Neural-network predictions for real and hypothetical materials:

When 1L molybdenum diselenide/silver (100) is calculated with ML-r2SCAN+rVV10, the W_ad (unrelaxed) is 0.75 J/m^2.
When Pd13Te3 (100) [Fd-3m] on germanium dioxide (100) [P4_2/mnm] is calculated with ML-r2SCAN+rVV10 with HSE06 band edges (remark: this method failed a lab check), the n-SBH is -0.10 eV.
When MnY2F8 (C2/c) is calculated with ML-DFT-HSE06, the predicted band gap is 6.71 eV.
When the β-Ga2O3/β-Ga0.5Al1.5O3 interface on a (−201) β-Al1.5Ga0.5O3 substrate is calculated with an ML model of a dielectric-dependent hybrid + spin-orbit coupling (remark: this method failed a lab check), the VBO (β-Ga2O3 − β-Al1.5Ga0.5O3) is 0.42 eV.
When V4SeS3F12 (Pnma) is calculated with ML-r2SCAN and r2SCAN+rVV10, the ε_∞ is 3.85.
We ran ML-DFT-HSE06 on a Te vacancy in Si8Sb6As8Te9 (P312) (remark: further charges may be stable) and found that its (−1/0) CTL above the VBM is 0.42 eV.
When a (0001)-oriented C3Mg surface (P6_3/mmc) is calculated with ML-DFT-r2SCAN, the DFT-r2SCAN adsorption energy of atomic hydrogen is 0.20 eV.
When Ba diffusion via vacancies in BaMoO4 (I4_1/a) (ion charge: 2, path: the easiest) is calculated with ML-HSE06 on a learned potential's paths, the migration energy barrier is 1.55 eV.